The numbers that follow are not calculations or measurements: all are machine-learned estimates of what the specified method would give. Some random noise has been added.

The ML-predicted HSE06 functional places the defect-defect binding energy for a defect pair in SiGe with the Na-on-Si substitution next to an interstitial S atom (remark: all defects neutral) at 2.54 eV.
Question: For one Mn atom in place of a host Si atom paired with one Ga atom in place of a host Ge atom at nearest-neighbour distance in SiGe, ordered as zinc blende (the real alloy is random), what is the neutral-state binding energy in ML-predicted HSE06? Answer: about 0.2 eV.
If you need the pair binding strength (energy by which the neutral pair lies below its separate neutral constituents) for Ag occupying one Ga site immediately neighbouring interstitial F in GaAs, ML-predicted HSE06 gives about 0.3 eV.
For an interface holding a sheet density of 9.6e14 B atoms per cm² between Pd(111) and polar orthorhombic hafnia-type HfO2(210) (remark: this method failed a lab check: a work of adhesion's change between two substrates), the relaxed work of separation at the ML-predicted r2SCAN+rVV10 level of theory is 2.0 J/m2.
ML-predicted r2SCAN+rVV10 | the Pt3Sn(111)-on-CaF2(111) (fluorite structure) interface carrying S at an areal density of 9.0 nm^-2 (remark: this method failed a lab check: a work of adhesion's change between two substrates) | relaxed interfacial work of separation | 0.37 J/m²
In ML-predicted r2SCAN, the interfacial work of separation (both surfaces relaxed, impurity retained by the one that binds it more strongly) associated with the Rh(111)/Hf-ended SrHfO3(101) (orthorhombic perovskite structure) stack with B at 1/4 monolayer coverage between the layers (remark: not checked against measurements) is 1.7 J/m².
For a system consisting of the dopant-decorated vacancy Be2SbV in germanium (remark: all defects neutral), the ML-predicted HSE06 total vacancy-dopant binding energy is about 3.0 eV.
ML-predicted HSE06 predicts the pair dissociation energy (energy needed to split the neutral pair into isolated neutral defects) for the first-neighbour pair formed by H at a site normally held by C and substitutional Sc on the C site in C to be about 7.5 eV.
